Approximate values from a learned model for known or invented materials:

[ML-r²SCAN+rVV10 with HSE06 band edges] Fm-3m LiCl(100) on R-3m B6As(10-11), fit 3: band offset VBM(film) − VBM(substrate) = -2.28 eV